Formula; Symmetry; Functional; Remark; Result
MgNaKO2 (011) surface; #15; ML-r²SCAN; -; IP 2.92 eV
MgCu22Gd6; #160; ML-r²SCAN; -; G-modulus 37.3 GPa
monolayer h-BN on As(0001); -; ML-r²SCAN+rVV10 with HSE06 band edges; this method failed a lab check; E_c − E_F at the interface 3.28 eV
CeBr3F; C2/m; ML-HSE06; -; predicted E_gap 1.48 eV
a-Ni0.05Te0.91Se0.04; -; ML-r²SCAN+rVV10; a learned potential made the glass; tensile modulus 19.7 GPa
LuNb deposited on a-HfO2; -; ML-r²SCAN; a learned potential made the glass; unrelaxed W_sep 3.68 J/m2
In0.6875Al0.3125As0.1875P0.8125–In0.375Al0.625As0.5625P0.4375 heterointerface on a (001) InP substrate; -; ML-HSE06+SOC; this method failed a lab check; ΔE_c (In0.375Al0.625As0.5625P0.4375 relative to In0.6875Al0.3125As0.1875P0.8125) 0.11 eV
K2AsH; #62; ML-r²SCAN+rVV10; -; electron effective mass m* 0.31 m0